# A fitted model's guesses for possibly hypothetical materials

Within ML-r2SCAN+rVV10 shifted to the HSE06 gap, monoclinic C$_{7}$H$_{8}$O$_{5}$ (C2/c) is found to have a photon energy at which the direct absorption coefficient reaches 10 μm⁻¹ of 6.03 eV.